film of ZrSi2 (010) on In4Se3 (100) / ML-r²SCAN+rVV10 with HSE06 band edges (remark: this method failed a lab check) / electron barrier 0.0 eV
film of Mg (0001) on cubic C (111), coincidence cell 2 / ML-r²SCAN+rVV10 with HSE06 band edges (remark: this method failed a lab check) / electron barrier 4.1 eV
Pa-3 PdAs2(111) on Pm-3m CsCl(110) / ML-r²SCAN+rVV10 with HSE06 band edges (remark: this method failed a lab check) / electron barrier 3.3 eV
film of Cu (100) on KNdTe2 (10-11), coincidence cell 2 / ML-r²SCAN+rVV10 with HSE06 band edges (remark: this method failed a lab check; 4f levels left out) / electron barrier 0.4 eV
film of Pt2B (0001) on SrGeTeO6 (11-20) / ML-r²SCAN+rVV10 with HSE06 band edges (remark: this method failed a lab check) / electron barrier 1.9 eV
film of PtGe2 (010) on MgTa2O6 (100) / ML-r²SCAN+rVV10 with HSE06 band edges (remark: this method failed a lab check) / electron barrier 0.4 eV
Im-3m W(110) on Fm-3m PbSe(100) / ML-r²SCAN+rVV10 with HSE06 band edges (remark: this method failed a lab check) / electron barrier -0.1 eV
Im-3m Nb(100) on Cmce Ba5Sb4(001) / ML-r²SCAN+rVV10 with HSE06 band edges (remark: this method failed a lab check) / electron barrier 0.2 eV